Al(111) on orthorhombic perovskite-structured LaScO3(100) by ML-r²SCAN+rVV10 with HSE06 band edges -> electron barrier 1.70 eV